Properties predicted by machine learning

Compound, Space group, Case, Method, Result
Zr₂FeAgN, P4/mmm, -, ML-DFT-r2SCAN, cohesive energy per atom 5.39 eV/atom
Sm₃Ga₅O₁₂ garnet, -, -, ML-DFT-r2SCAN, electron-polaron mass m_pol 0.48 m0
ZrOsTe, F4̄3m, "neutral zirconium vacancy, Zr-rich regime", ML-DFT-r2SCAN, unrelaxed defect formation energy 4.69 eV
ZrMn2Co4Mo2P6, P63/mmc, -, ML-DFT-r2SCAN, longitudinal sound velocity 6.95 km s⁻¹
Y2Pd3H9, P6/mmm, -, ML-DFT-r2SCAN, lowest free-carrier plasma energy 3.16 eV
IrCr, Pm3̄m, -, ML-DFT-r2SCAN, volume-normalised absorption cross-section of a small spherical particle in water over 700–1350 nm 3.60 μm²/μm³
CsNaMgS₂, Cmme, -, ML-r2SCAN+rVV10, E_form (SOC) -1.53 eV/atom
EuBaSbF, P4/nmm, -, ML-DFT-r2SCAN, E_form (SOC) -2.43 eV/atom